Surrogate-model predictions

In(101)/niobium monoxide-structured NbO(110) interface by surrogate r²SCAN+rVV10 (remark: this method has passed no lab check, and failed one on pairs that react) → work of separation 2.15 J/m2
rhombohedral KHoS2(10-14) with a cubic AlAs(110) overlayer by surrogate r²SCAN+rVV10 → work of separation 0.68 J/m2
Pm-3m YbHg(110) on I4/mmm HfH2(101) by surrogate r²SCAN+rVV10 → work of separation 1.85 J/m2
Pnma PtSi(101) on P4/mmm TaRu(101) by surrogate r²SCAN+rVV10 → work of separation 3.73 J/m2
rhombohedral GaF3(10-14) with a cubic RuGe(110) overlayer by surrogate r²SCAN+rVV10 → work of separation 0.74 J/m2
TiO2(112) [I4_1/amd] with a tetragonal SnO(001) overlayer by surrogate r²SCAN+rVV10 → work of separation 0.45 J/m2
Cd(0001)/Pt-ended delafossite-structured PtCoO2(0001) interface by surrogate r²SCAN+rVV10 (remark: this method has passed no lab check, and failed one on pairs that react) → work of separation 3.38 J/m2
rhombohedral GeSb2Te4(0001) with a tetragonal AgInSe2(101) overlayer by surrogate r²SCAN+rVV10 → work of separation 0.27 J/m2
hexagonal SrAg5(0001) with a hexagonal MoN(11-20) overlayer by surrogate r²SCAN+rVV10 → work of separation 2.5 J/m2
tetragonal Cr5B3(001) with a cubic FeCo(110) overlayer by surrogate r²SCAN+rVV10 → work of separation 5.64 J/m2
rhombohedral KSmS2(10-14) with a hexagonal Cd(10-11) overlayer by surrogate r²SCAN+rVV10 (remark: this method failed a lab check: work of separation) → work of separation 0.65 J/m2
cubic CuI(100) with an orthorhombic MoO3(100) overlayer by surrogate r²SCAN+rVV10 → work of separation 0.33 J/m2
P63/mmc Mg(10-10) on Fm-3m Cu(111) by surrogate r²SCAN+rVV10 → work of separation 2.3 J/m2
cubic Al(111) with a cubic LaNi2(100) overlayer by surrogate r²SCAN+rVV10 → work of separation 2.89 J/m2
Pm-3n Nb3Sn(111) on P-6m2 WN(0001) by surrogate r²SCAN+rVV10 → work of separation 5.2 J/m2
Ni(111) on CoSi(001) (FeSi structure) by surrogate r²SCAN+rVV10 (remark: this method has passed no lab check, and failed one on pairs that react) → work of separation 3.96 J/m2